Neural-network predictions:

## film of BeO(11-20) on NbO2(100)
ML-r²SCAN+rVV10 with HSE06 band edges results
valence band lineup (BeO measured from NbO2): -3.31 eV

## Cu(111) on a CaSnO3(001) substrate
ML-r²SCAN+rVV10 results
remark: this method failed a lab check
ideal work of separation: 1.46 J m⁻²

## Al26BP27 (F-43m, #216), absolute temperature 300 K
ML-r2SCAN meta-GGA results
lattice thermal conductivity κl in the absence of isotopic disorder: 56 W/m-K

## film of InSb(111)A on ZnCr2O4(100)
ML-r²SCAN+rVV10 with HSE06 band edges results
valence band lineup (InSb measured from ZnCr2O4): 2.18 eV

## TiTc2Al (Fm-3m)
ML-r2SCAN meta-GGA results
bulk modulus: 211 GPa

## PbSnO3/PbTiO3 heterojunction, pseudomorphic on Ca0.5Pb0.5HfO3(001)
an ML model of a dielectric-dependent hybrid+SOC results
remark: this method failed a lab check
valence band lineup (PbSnO3 measured from PbTiO3): -0.55 eV

## Sb/a-Al2O3 interface
ML-r2SCAN meta-GGA results
remark: a learned potential made the glass; this method failed a lab check
EWF: 4.48 eV

## Si3GeMo2O12 (Pbcn, #60), (110) surface plane
ML-RPBE results
DFT-RPBE OH adsorption energy: -0.34 eV

## SrHgCl4 (I41/a, #88)
ML-HSE06 hybrid DFT results
predicted band gap Eg: 4.09 eV

## Rb2WO3(TeO3) (R3m, #160)
ML-r2SCAN meta-GGA results
bulk modulus: 39.2 GPa

## Sr3Y2InSi2P5 (P2/c, #13), (010) surface plane, from the bulk band edges
ML-r²SCAN+rVV10 results
E_vac − E_VBM: 3.63 eV

## Na(110) on HfC(001) (rock salt structure)
ML-r²SCAN+rVV10 results
remark: this method failed a lab check
ideal work of separation: 0.93 J m⁻²

## Ca4Mg2CdHgSe8 (Pnma, #62)
ML-r²SCAN+rVV10 results
isotropic average of the lattice thermal conductivity tensor at 300 K without isotopic disorder (phonon Boltzmann equation, r2SCAN meta-GGA): 1.00 W/m-K

## Ni2P2O7 (Fdd2, #43)
ML-r²SCAN+U results
enthalpy of formation: -2.07 eV/atom

## amorphous S65Sn35 oxide
ML-r²SCAN+rVV10 results
remark: a learned potential made the glass
Young's modulus E: 54 GPa

## P4/nmm Ta2Se(001) on Pm-3m MgAu(111)
ML-r²SCAN+rVV10 results
remark: this method failed a lab check
ideal work of separation: 0.72 J m⁻²

## film of BaCu2S2(101) on CaHCl(001)
ML-r²SCAN+rVV10 with HSE06 band edges results
valence band lineup (BaCu2S2 measured from CaHCl): 2.88 eV

## amorphous Si0.61B0.32Al0.07O1.8
ML-r2SCAN meta-GGA results
remark: a learned potential made the glass
DC dielectric constant: 3.77

## SrBi2Sb2O9 (I4/mmm, #139), (105) surface plane
ML-r2SCAN meta-GGA results
E_vac − E_VBM: 6.20 eV

## Sb2O3 (C2/c, #15)
ML-HSE06, on the structure from r²SCAN+U results
electronic dielectric constant: 4.58

## Hg0.5Cd0.5S/CdS0.4375Se0.5625 heterojunction, pseudomorphic on InP(001)
ML-HSE06+SOC results
remark: this method failed a lab check
conduction band lineup (CdS0.4375Se0.5625 measured from Hg0.5Cd0.5S): 0.52 eV

## solid solution of barium in copper at a temperature of 450 K
ML-r2SCAN meta-GGA results
intergranular segregation free energy: -2.33 eV

## a-Al0.6P0.4O1.16N0.5–monolayer MoSe2 interface
ML-r²SCAN with hybrid band edges results
remark: a learned potential made the glass; this method failed a lab check
conduction band offset (Al0.6P0.4O1.16N0.5 minus MoSe2): 1.98 eV

## Cu2BeSiTe2S2 (C2, #5), neutral tellurium vacancy, Te-rich regime
ML-r2SCAN meta-GGA results
ΔEf: 2.28 eV